Properties predicted by machine learning for materials that may not exist (not calculations)

When orthorhombic Mn3ZrSe4 (P212121, orthorhombic) is calculated with ML-r²SCAN+U+rVV10 and HSE06, the largest shear thickness coupling k2 is 0.6 %. When hexagonal Gd(CO3)F (P-62c, hexagonal) is calculated with ML-r²SCAN+U and HSE06, the largest shear thickness coupling k2 is 8.7 %. When VFe3Pb3Se4S4 (Pmm2) is calculated with ML-r²SCAN+U+rVV10 and HSE06, the largest shear thickness coupling k2 is 1.1 %. When orthorhombic LaSbS3 (Pna21, orthorhombic) is calculated with ML-DFT-r2SCAN, the largest shear thickness coupling k2 is 5.1 %. When rhombohedral CuFe2O(BO3)2 (R32, rhombohedral) is calculated with ML-r²SCAN+U and HSE06, the largest shear thickness coupling k2 is 1.3 %. When cubic CuAlIn4S8 (F-43m, cubic) is calculated with ML-r²SCAN and HSE06, the largest shear thickness coupling k2 is 0.1 %. When orthorhombic AgGa3O5 (Pna21, orthorhombic) is calculated with ML-DFT-r2SCAN, the largest shear thickness coupling k2 is 4.8 %. When MgZnIn2Se2N2 (P2) is calculated with ML-DFT-r2SCAN, the largest shear thickness coupling k2 is 2.4 %. We ran ML-DFT-r2SCAN on tetragonal Mg2B24C (P-4n2, tetragonal) and found that its largest shear thickness coupling k2 is 1.7 %. We ran ML-DFT-r2SCAN on hexagonal Ho3CuSnS7 (P63, hexagonal) and found that its largest shear thickness coupling k2 is 5.1 %. We ran ML-DFT-r2SCAN on tetragonal MgCdS2 (I-42d, tetragonal) and found that its largest shear thickness coupling k2 is 4.5 %. When SrCa2As3 (P3) is calculated with ML-r²SCAN+rVV10 and r²SCAN, the largest shear thickness coupling k2 is 0.4 %. We ran ML-r²SCAN+U and PBEsol+U on Ba5Ir2O10 (Cc) and found that its largest shear thickness coupling k2 is 0.7 %. When hexagonal KBi(HPO3)2 (P63mc, hexagonal) is calculated with ML-r²SCAN+U and HSE06, the largest shear thickness coupling k2 is 7.4 %. We ran ML-DFT-r2SCAN on trigonal CaB2O3F2 (P31m, trigonal) and found that its largest shear thickness coupling k2 is 6.0 %. When monoclinic ZnB4O8 (Cm, monoclinic) is calculated with ML-r²SCAN+U and HSE06, the largest shear thickness coupling k2 is 6.2 %.